| Formula | Symmetry | Theory | Estimated min. direct gap [eV] |
|---|---|---|---|
| TiPt2CuO7 | P2/m, monoclinic | ML-hybrid DFT (HSE06) | 2.37 |
| In4Cr2Na3K3O12 | C2/m, monoclinic | ML-HSEsol | 3.75 |